| Compound | Space group | System | Functional | E_surf [J/m²] |
|---|---|---|---|---|
| BaCd(CO3)2 | R-3 | (11-20) surface | ML-DFT-r2SCAN | 0.49 |
| Rh₂In₅ | P6₃/mmc | (112̄0)-oriented surface | ML-r2SCAN+rVV10 | 1.10 |
| La2IrGa | P21/m | (10-2) surface | ML-r2SCAN+rVV10 | 1.00 |
| LaTiO₂As | I2₁2₁2₁ | (010)-oriented surface | ML-DFT-r2SCAN | 0.94 |